Estimated by a model fitted to DFT

{"formula": "SrTl(110)/SrZrN2(10-14) interface", "xc": "estimated r2SCAN+rVV10", "remark": "this method failed a lab check: work of separation", "work of separation W_sep [J m⁻²]": 0.86}
{"formula": "Hf3Ge2(110)/Ni2B(110) interface", "xc": "estimated r2SCAN+rVV10", "work of separation W_sep [J m⁻²]": 4.57}
{"formula": "ErMg(100)/RbF(100) interface", "xc": "estimated r2SCAN+rVV10", "remark": "this method failed a lab check: work of separation", "work of separation W_sep [J m⁻²]": 0.53}
{"formula": "NbSe2(0001)/TiW(111) [bcc (111)] interface", "xc": "estimated r2SCAN+rVV10", "work of separation W_sep [J m⁻²]": 2.87}
{"formula": "BaMgF4(010)/SrCN2(11-20) interface", "xc": "estimated r2SCAN+rVV10", "work of separation W_sep [J m⁻²]": 0.65}
{"formula": "TiSb2(110)/As2SO6(001) interface", "xc": "estimated r2SCAN+rVV10", "remark": "this method failed a lab check: work of separation", "work of separation W_sep [J m⁻²]": 0.79}
{"formula": "MgCu2(100)/SnO2(100) interface", "xc": "estimated r2SCAN+rVV10", "remark": "this method failed a lab check: work of separation", "work of separation W_sep [J m⁻²]": 2.64}
{"formula": "TiO2(101) (I41/amd)/trigonal La2O3(0001) interface", "xc": "estimated r2SCAN+rVV10", "work of separation W_sep [J m⁻²]": 1.66}
{"formula": "AuZn(111)/YIr2(111) interface", "xc": "estimated r2SCAN+rVV10", "work of separation W_sep [J m⁻²]": 3.39}
{"formula": "Mo(110) on Si-ended W5Si3(110) (W5Si3 structure)", "xc": "estimated r2SCAN+rVV10", "remark": "this method has passed no lab check, and failed one on pairs that react", "work of separation W_sep [J m⁻²]": 3.96}
{"formula": "CsAu(100)/cubic CsPbBr3(100) interface", "xc": "estimated r2SCAN+rVV10", "work of separation W_sep [J m⁻²]": 0.65}
{"formula": "P4/mmm MnPd(110) on F-43m InP(111)A", "xc": "estimated r2SCAN+rVV10", "remark": "this method failed a lab check: work of separation", "work of separation W_sep [J m⁻²]": 1.99}
{"formula": "I-42d CuBSe2(101) on P-4m2 AlInP2(112) [zincblende (110)]", "xc": "estimated r2SCAN+rVV10", "work of separation W_sep [J m⁻²]": 1.12}
{"formula": "Pm-3m TmAu(110) on Imm2 Cu2GeTe3(121)", "xc": "estimated r2SCAN+rVV10", "work of separation W_sep [J m⁻²]": 1.82}
{"formula": "ScAl3(111)/ThN(111) interface", "xc": "estimated r2SCAN+rVV10", "work of separation W_sep [J m⁻²]": 2.61}
{"formula": "NiSb2(010)/Pd2B(101) interface", "xc": "estimated r2SCAN+rVV10", "work of separation W_sep [J m⁻²]": 1.88}
{"formula": "Pmmn TaNi3(010) on R-3m KBiS2(10-14)", "xc": "estimated r2SCAN+rVV10", "remark": "this method failed a lab check: work of separation", "work of separation W_sep [J m⁻²]": 2.67}
{"formula": "KBr(100)/Y6WO12(01-12) interface", "xc": "estimated r2SCAN+rVV10", "work of separation W_sep [J m⁻²]": 0.7}
{"formula": "CoAl(110)/AlN(11−20) interface", "xc": "estimated r2SCAN+rVV10", "remark": "this method failed its lab check", "work of separation W_sep [J m⁻²]": 2.02}
{"formula": "CrB(111)/Fe2B(101) interface", "xc": "estimated r2SCAN+rVV10", "work of separation W_sep [J m⁻²]": 5.99}
{"formula": "Ru(10-10)/Sr2NI(11-20) interface", "xc": "estimated r2SCAN+rVV10", "remark": "this method failed a lab check: work of separation", "work of separation W_sep [J m⁻²]": 1.67}
{"formula": "In(101)/RuB2(110) interface", "xc": "estimated r2SCAN+rVV10", "remark": "this method has passed no lab check, and failed one on pairs that react", "work of separation W_sep [J m⁻²]": 1.8}
{"formula": "R-3m CuAlO2(01-12) on Pm-3m BaSnO3(110)", "xc": "estimated r2SCAN+rVV10", "work of separation W_sep [J m⁻²]": 1.65}
{"formula": "Ag(100)/WN(10-10) interface", "xc": "estimated r2SCAN+rVV10", "work of separation W_sep [J m⁻²]": 1.38}
{"formula": "IrSi(011)/Y3Ge5(010) interface", "xc": "estimated r2SCAN+rVV10", "work of separation W_sep [J m⁻²]": 2.22}
{"formula": "Pm-3m VTc(110) on Fm-3m Ac(111)", "xc": "estimated r2SCAN+rVV10", "work of separation W_sep [J m⁻²]": 3.03}
{"formula": "Ti3AlC2(0001)/TiN(100) interface", "xc": "estimated r2SCAN+rVV10", "work of separation W_sep [J m⁻²]": 2.97}
{"formula": "P4/mmm CoPt(100) on Pbam Ru5Si3(110)", "xc": "estimated r2SCAN+rVV10", "work of separation W_sep [J m⁻²]": 4.28}
{"formula": "FeSe2(101)/CuSbS2(001) interface", "xc": "estimated r2SCAN+rVV10", "work of separation W_sep [J m⁻²]": 0.42}
{"formula": "P-6m2 TaN(10-11) on Pnma PtSi(101)", "xc": "estimated r2SCAN+rVV10", "work of separation W_sep [J m⁻²]": 3.68}
{"formula": "Ta(110)/SrMoO4(001) interface", "xc": "estimated r2SCAN+rVV10", "remark": "this method failed a lab check: a work of adhesion's change between two substrates", "work of separation W_sep [J m⁻²]": 1.77}
{"formula": "Ta2C(10-10)/Zr5Si3(10-11) interface", "xc": "estimated r2SCAN+rVV10", "work of separation W_sep [J m⁻²]": 4.46}